Properties predicted by machine learning for real and hypothetical materials (not calculations).

According to ML-r2SCAN+rVV10, paired Ba-on-Sc and Sc-on-Ba antisites in Sc2BaTe4 (F-43m, cubic) (charge: 0) has an antisite pair formation energy (nearby sites) of 1.60 eV.